Output of a DFT surrogate for materials that may not exist (not first-principles results):

When an AlHf gate electrode on HfO₂ is calculated with ML-r2SCAN meta-GGA (remark: a learned potential made the glass), the work of separation W_sep without relaxation is 2.8 J/m².
When NiCu5Zn3 (space group Imm2) is calculated with ML-r2SCAN meta-GGA, the room-temperature resistivity is 5 uOhm cm.
We ran ML-RPBE on La₃Al₄Si₄(010) surface (space group Immm, orthorhombic) and found that its ΔE_ads(CO) at the RPBE level is -0.7 eV.
We ran ML-r2SCAN+rVV10 on non-crystalline Si₀.₄₈Zr₀.₃₂B₀.₂O₀.₉₅N₀.₆₃ (remark: a learned potential made the glass) and found that its tensile modulus is 116 GPa.
We ran ML-DFT (PBEsol) on Nb₅Se₈ (space group C2/m, monoclinic) and found that its compression modulus is 72 GPa.
We ran ML-HSE06 hybrid DFT on KNa₂BiI₆ (space group R3, rhombohedral) and found that its predicted VBM–CBM gap is 3.7 eV.
When Ti4Sb2O11 (space group C2/c) is calculated with ML-HSE06 with spin-orbit coupling where it matters, over all directions, the average electron effective mass is 1.7 m_0.
When a Se_Al center in AgAlSe₂ (space group I4̄2d, tetragonal) is calculated with ML-r2SCAN with HSE06 band edges (remark: further charges may be stable), the (1+/0) level relative to the valence band maximum is 0.7 eV.
We ran ML-HSE06+SOC on the AlₓGa₁₋ₓSb (x = 0.25)/In₀.₈₁₂₅Ga₀.₁₈₇₅As₀.₈₁₂₅Sb₀.₁₈₇₅ heterojunction on GaSb(001) (remark: this method failed a lab check) and found that its valence band offset (Al₀.₂₅Ga₀.₇₅Sb relative to In₀.₈₁₂₅Ga₀.₁₈₇₅As₀.₈₁₂₅Sb₀.₁₈₇₅) is 0.3 eV.
We ran ML-r2SCAN with HSE06 band edges on a N_S center in NdCuS₂ (space group P2₁/c, monoclinic) (remark: further charges may be stable; 4f levels left out) and found that its (0/1-) level relative to the valence band maximum is 0.1 eV.
When Fm-3m TaC(100) on P2/c MgWO4(11-1) is calculated with ML-r2SCAN+rVV10 with HSE06 band edges (remark: this method failed a lab check), the n-type barrier height is 0.4 eV.
When non-crystalline Ta₂O₅-doped ZnO (11.1 mol% Ta₂O₅) is calculated with ML-r2SCAN+rVV10 (remark: a learned potential made the glass), the formation energy per atom is -2.0 eV/atom.
When amorphous Ti53Hf34Lu13 oxide is calculated with ML-r2SCAN+rVV10 (remark: a learned potential made the glass), the tensile modulus is 130 GPa.
We ran ML-r2SCAN+rVV10 with HSE06 band edges on Al(111)/ML PdSe₂ (remark: this method failed a lab check) and found that its n-type barrier height is 0.9 eV.
When Zr₂CO(011̄11) surface (space group R3̄m, rhombohedral) is calculated with ML-r2SCAN meta-GGA, the work function is 2.6 eV.
We ran an ML model of a learned potential on amorphous Si66Ti34 oxynitride with 10% N and found that its density ρ is 2.7 g/cm3.